Neural-network predictions for known or invented materials (not first-principles results)

Calculations on Sc3Ta8C7 (P-3m1) with ML-r2SCAN meta-GGA yield a room-temperature resistivity of 31.8 μΩ·cm.